# Approximate values from a learned model for real and hypothetical materials

We ran ML-r2SCAN+U shifted to the HSE06 gap on tetragonal Li6CrO5Br (I-4m2, #119) and found that its n_c(589 nm) is 1.83. When BaMg2Sb2 (P-3m1) is calculated with ML-r2SCAN+rVV10 shifted to the HSE06 gap, the n_c(589 nm) is 3.78.